crystal; space group; system; method; remark; result
H35C28N4ClO11; No. 36; -; ML-r²SCAN+rVV10; -; modulus of rigidity (G) 5.6 GPa
Na2HoNbF10; No. 7; -; ML-r2SCAN; -; modulus of rigidity (G) 25.6 GPa
strontium chloride; No. 225; -; ML-r2SCAN; -; modulus of rigidity (G) 15.8 GPa
YC2/AlN(000-1) metal-semiconductor junction; -; -; ML-r²SCAN with HSE06 band edges; this method failed a lab check; n-SBH 2.65 eV
CaLa3Ga8Rh4; No. 139; La vacancy hopping, path: the easiest; ML-r²SCAN on a learned potential's paths; -; barrier height for migration 1.77 eV
ZrSi2 on ZnTe(110); -; -; ML-r2SCAN; -; interfacial energy 0.57 J m-2
Y5Co2Cu; No. 62; -; ML-r2SCAN; -; modulus of rigidity (G) 21.6 GPa
B-terminated ZrB2(0001) (aluminium diboride structure) with a Rh(111) overlayer; -; -; ML-r²SCAN+rVV10; this method failed a lab check; interface separation energy 5.37 J m-2
a-Si0.87Ge0.13; -; -; ML-r²SCAN+rVV10; a learned potential made the glass; formation energy per atom 0.20 eV atom⁻¹
BaSn3O4; P-62c; (21-30) surface; ML-r2SCAN; -; E_surf 0.44 J m-2
Zn8Se7S; No. 216; N-for-S substitution; ML-r²SCAN with HSE06 band edges; further charges may be stable; (0/1-) charge transition level above the VBM 0.09 eV
NaCaH9C2O10; No. 2; neutral O-site vacancy, in the oxygen-rich limit; ML-r²SCAN+U; -; E_f 2.83 eV
HAlO2 (100) surface; No. 5; -; ML-r2SCAN; -; IP 7.05 eV
YSi2(101) [I4_1/amd]/NaCl(100) [Fm-3m]; -; -; ML-r²SCAN+rVV10 with HSE06 band edges; this method failed a lab check; n-SBH 1.89 eV
LuNiSi2; No. 63; -; ML-r2SCAN; -; modulus of rigidity (G) 68 GPa
I-42d ZnSnAs2(101) on Fm-3m Rb2SnCl6(111), fit 2; -; -; ML-r²SCAN+rVV10 with HSE06 band edges; -; VBO (ZnSnAs2 relative to Rb2SnCl6) 3.04 eV
dolomite-type CaSn(BO3)2; -; -; ML-r2SCAN; -; ε_s 8.5
BiSbTe2O6F2; No. 1; -; ML-r2SCAN; -; m_e* 1.34 m_e
amorphous Si65Zr29P6 oxide; -; -; ML-r²SCAN+rVV10; a learned potential made the glass; mass density 3.01 g/cc
BaSn4Te5 (105) surface; No. 71; -; ML-r²SCAN+rVV10; -; E_surf 0.32 J m-2
a-Ge0.44Ga0.41Ca0.15; -; -; ML-HSE06; a learned potential made the glass; estimated band gap excluding tail states 1.98 eV
Bi2H7Ru7O17; No. 31; -; ML-r²SCAN+rVV10; -; ΔE_f -1.11 eV atom⁻¹
Ca2Mg2GeSi; No. 99; C-for-Si substitution; ML-HSE06; further charges may be stable; (0/1-) charge transition level above the VBM 0.43 eV
C14H9ClO3Ge; No. 4; -; ML-HSE06; -; estimated VBM–CBM gap 3.75 eV
SrCa14Mg7Ga2Cu14 (110) surface; No. 10; -; ML-r²SCAN+rVV10; -; work function Φ 2.94 eV
Nb3Si2 (321) surface; No. 121; -; ML-r2SCAN; -; E_surf 2.35 J m-2
MgCu2/SiGe(001) metal-semiconductor junction; -; -; ML-r2SCAN; -; interfacial energy 0.62 J m-2
bilayer CaI2; -; -; ML-r²SCAN+rVV10; this method failed a lab check; separation energy per unit area 0.163 J m-2
ScFeRu4Ga2; No. 123; -; ML-r2SCAN; -; bare plasma frequency ω_pl 3.21 eV
a-Al2O3 covered by Pd3Ga; -; -; ML-r2SCAN; "a learned potential made the glass; this method failed a lab check"; effective work function 4.70 eV
AuGaTe2; I-42m; temperature: 300; ML-r²SCAN+rVV10; -; lattice contribution to the thermal conductivity at 300 K (directional average, single isotope per element, r2SCAN + BTE) 1.98 W/m·K
CaCd2P2(0001) [P-3m1] on a SnSe(100) [Pnma] substrate; -; -; ML-r²SCAN+rVV10 with HSE06 band edges; -; VBO (CaCd2P2 relative to SnSe) 0.33 eV